Calculated results with some random noise added

Pt in Fm-3m, Nb migration by the vacancy mechanism, fcc, on Pt's site, paired with a vacancy of Pt / approximate r2SCAN (remark: The lowest form has the vacancy as far from the guest as the definition allows, so they may repel, and be kept together only by the definition) / rate-limiting migration barrier (in all three dimensions): 2.19 eV
crystalline InGaZnO4, with Ga and Zn ordered in rows, Ag on interstitial sites in the +1 charge state / approximate HSE06 / energy barrier for diffusion (excluding formation) (along [0 1 0]): 0.38 eV